Approximate values from a learned model for possibly hypothetical materials

- monoclinic CoAlGe2Ir2Te3 (P2_1/c, #14), (110)-oriented surface: ML-RPBE adsorption energy of atomic nitrogen at the GGA-RPBE level 0.67 eV